Learned estimates of DFT results for materials that may not exist (not simulated directly):

- double-layer NbFeTe3: ML-r2SCAN+rVV10 (remark: this method failed a lab check) separation energy per unit area 0.34 J/m2